Within ML-r²SCAN+U shifted to the HSE06 gap, Mg2ZnO3 in P-1 is found to have a direct optical absorption coefficient α at λ = 589 nm of 0.0 per μm.